A fitted model's guesses for known or invented materials (not calculations).

With ML-r²SCAN, we obtain for a (001) slab of Al8As9CoGe (P-4m2) a surface energy per unit area of 0.99 J/m^2.